Surrogate-model predictions for real and hypothetical materials (not first-principles results)

Ce8Ti4N15 in I4/mmm by ML-r²SCAN → α_V/3 at 300 K 9.2 10⁻⁶/K